{"compound": "AuCoF₆", "space_group": "#163", "system": "at a temperature of 300 K", "method": "ML-r²SCAN+U", "median heat-carrier lifetime [ps]": 8.5}